{"compound": "TlGeSe3", "space_group": "Pbca", "system": "(011) surface", "method": "ML-r2SCAN+rVV10", "valence band maximum below the vacuum level [eV]": 5.31}
{"compound": "PrMgGa3", "space_group": "Cmcm", "system": "(151) surface", "method": "ML-DFT (r2SCAN)", "surface formation energy [J/m²]": 0.97}
{"compound": "β-Al0.25In0.25Ga1.5O3/β-Al0.75In0.5Ga0.75O3 heterojunction, strained to β-AlGaO3 (−201)", "method": "an ML model of a dielectric-dependent hybrid with spin–orbit coupling", "remark": "this method failed a lab check", "band offset VBM(β-Al0.25In0.25Ga1.5O3) − VBM(β-Al0.75In0.5Ga0.75O3) [eV]": -0.19}
{"compound": "AcAl3O6", "space_group": "P-1", "system": "neutral V_{O} center, in the oxygen-rich limit", "method": "ML-DFT (r2SCAN)", "formation energy E_f [eV]": 6.54}
{"compound": "ordered Na0.875Li0.125", "space_group": "Fm-3m", "system": "(110) slab", "method": "ML-RPBE", "N adsorption energy (RPBE) [eV]": 0.49}
{"compound": "hafnium trisulfide (001) (P21/m)/CdZnTe2 (001) (P-4m2) [zincblende (100)] junction", "method": "ML-r2SCAN+rVV10", "remark": "this method failed a lab check", "work of separation (WoS) [J/m²]": 0.25}
{"compound": "calcium selenide (100) (Fm-3m) grown on AlGaAs2 (100) (P-4m2) [zincblende (110)]", "method": "ML-r2SCAN+rVV10 with HSE06 band edges", "band offset VBM(CaSe) − VBM(AlGaAs2) [eV]": -0.82}
{"compound": "crystalline NbTa electrode on a-HfO2", "method": "ML-DFT (r2SCAN)", "remark": "a learned potential made the glass; this method failed a lab check", "effective work function [eV]": 3.76}
{"compound": "GaAl5Sb6", "space_group": "P31m", "system": "(11-20) surface", "method": "ML-DFT (r2SCAN)", "surface formation energy [J/m²]": 0.59}
{"compound": "CuGa6In3La2", "space_group": "P-42m", "method": "ML-DFT (r2SCAN)", "bulk modulus [GPa]": 67}
{"compound": "amorphous As43Ta41Ti16 oxynitride with 30% N", "method": "ML-hybrid DFT (HSE06)", "remark": "a learned potential made the glass", "estimated band gap (tail states included) [eV]": 3.07}
{"compound": "CuSe7SiY3", "space_group": "P63", "method": "ML-r2SCAN, quasi-harmonic to first order", "average linear CTE at 300 K (r2SCAN) [ppm/K]": 12.1}
{"compound": "FeGe2O7Pr", "space_group": "P21/c", "method": "ML-hybrid DFT (HSE06)", "optical permittivity ε_opt": 3.71}
{"compound": "thorium oxytelluride (001) (P4/nmm)/bismuth triiodide (01-12) (R-3) junction", "method": "ML-r2SCAN+rVV10", "remark": "this method failed a lab check", "work of separation (WoS) [J/m²]": 0.19}
{"compound": "CsO6OsU", "space_group": "Imma", "method": "ML-DFT (r2SCAN)", "optical permittivity ε_opt": 6.98}
{"compound": "Al7Cu6Ni10Zn", "space_group": "P31m", "method": "ML-DFT (r2SCAN)", "G [GPa]": 59}
{"compound": "CaTm2S4", "space_group": "P3221", "method": "ML-DFT (r2SCAN)", "hole effective mass mh* [m_0]": 1.09}
{"compound": "amorphous Al0.62Si0.28Sc0.1O1.64", "method": "ML-DFT (r2SCAN)", "remark": "a learned potential made the glass", "energy of formation (E_form) [eV/atom]": -3.12}
{"compound": "CaLi2N4Zr2", "space_group": "R-3m", "system": "neutral V_{N} center, in the nitrogen-rich limit", "method": "ML-DFT (r2SCAN)", "formation energy E_f [eV]": 3.72}
{"compound": "O5WZr", "space_group": "Cc", "system": "(110) slab", "method": "an ML model of the study of adsorption in HSE06 (starting from r2SCAN's structures)", "Ead of F using HSE06 [eV]": 1.35}
{"compound": "amorphous aluminum silicon oxynitride (Si/(Al+Si) = 0.35, N/(N+O) = 0.39)", "method": "ML-DFT (r2SCAN)", "remark": "a learned potential made the glass", "energy of formation (E_form) [eV/atom]": -2.26}
{"compound": "N4SmY3", "space_group": "R-3m", "method": "ML-DFT (r2SCAN)", "orientation-averaged linear expansion coefficient α(300 K) [ppm/K]": 9.1}
{"compound": "GaLa on amorphous HfO2", "method": "ML-DFT (r2SCAN)", "remark": "a learned potential made the glass", "work of separation W_sep without relaxation [J/m²]": 2.77}
{"compound": "amorphous Sb11S78Si11", "method": "ML-r2SCAN+D3", "remark": "a learned potential made the glass", "energy of formation (E_form) [eV/atom]": -0.18}
{"compound": "F6MgSrV", "space_group": "P-31c", "system": "at a temperature of 300 K", "method": "ML-r2SCAN+U", "lattice thermal conductivity without isotope scattering [W m⁻¹ K⁻¹]": 3.8}
{"compound": "ruthenium (10-10) contact to WSi2N4 monolayer", "method": "ML-r2SCAN+rVV10 with HSE06 band edges", "remark": "this method failed a lab check", "n-SBH [eV]": 0.64}
{"compound": "YZr2MnN4", "space_group": "C2/m", "method": "ML-DFT (r2SCAN)", "ΔEf [eV/atom]": -1.57}
{"compound": "amorphous Si0.74Al0.14B0.12O1.87", "method": "ML-r2SCAN+rVV10", "remark": "a learned potential made the glass", "elastic modulus [GPa]": 64}
{"compound": "Cu2F8Pd", "space_group": "P21/c", "system": "S_{F} center", "method": "ML-hybrid DFT (HSE06)", "remark": "further charges may be stable", "(-1/0) CTL above the VBM [eV]": 2.85}
{"compound": "Ga2GeHgP4", "space_group": "Pmn21", "system": "(010) slab", "method": "ML-DFT (r2SCAN)", "surface formation energy [J/m²]": 0.58}
{"compound": "Zr11VO24", "space_group": "Pmm2", "method": "ML-r2SCAN+U", "hole effective mass mh* [m_0]": 21.2}
{"compound": "HfLu2O7Th", "space_group": "P2/c", "method": "ML-r2SCAN+rVV10", "bulk modulus [GPa]": 181}